Machine-learning estimates, not calculations

Fm-3m LaSe(100)/Fd-3m ZnGa₂O₄(100)
functional: ML-predicted r2SCAN+rVV10
remark: this method failed a lab check: work of separation
separation work: 2.83 J/m^2